Properties predicted by machine learning

| compound | functional | remark | conduction-band offset ΔE<sub>c</sub> (insulator minus the semiconductor) [eV] |
|---|---|---|---|
| single-layer WS<sub>2</sub> covered by a-Si<sub>0.5</sub>Y<sub>0.5</sub>O<sub>1.5</sub>N<sub>0.17</sub> | ML-r²SCAN with hybrid band edges | a learned potential made the glass; this method failed a lab check | 2.58 |